Machine-learning estimates, not calculations

low quartz (SiO2), complex of N in place of one O atom and Y substituting for Si
functional: ML-HSE06
Fermi-level-dependent binding energy at the conduction band's bottom: -1.51 eV

wurtzite GaN, Mo_Ga-P_Ga pair
functional: surrogate HSE06
equilibrium binding energy at mid-gap: -0.57 eV